Estimates, from a fitted model

For each compound: ML-estimated energy of formation [eV/atom]; ML-estimated characteristic Debye temperature [K]; ML-estimated Young's modulus [GPa]
Zr3N is -1.1 338 170
Sc3In6GaC5 is -0.14 357 150
Pr3GaO6 is -3.4 385 140
ErNiGe is -0.8 311 150
Be2In3Au8 is -0.20 156 69
CuGe is 0.00 330 120
Ti2CoNi is -0.40 362 130
OsH is 0.13 413 330
ZnCd2 is -0.01 232 70
Sm4Ag2MoN2O7 is -2.4 332 140
antimony(V) fluoride (SbF5) is -2.3 234 34
CsInBr4 is -1.4 109 13
GdAs2 is -1.1 277 110
CdPt2 is -0.27 232 160
CdC [Pm-3m] is 0.66 288 100
Zr2O3 is -3.4 541 230
NbAl1.05Cu0.95 is -0.35 418 220
CeGa is -0.65 233 79
KLu2AlH10 is -0.42 397 80
cerium(IV) germanate (CeGeO4) is -2.8 438 170
ScTe2 is -1.1 225 70
Lu2TeS2 is -2.0 213 72
CaZnCl4 is -2.1 216 26
Nb5Cl4 is -0.9 276 90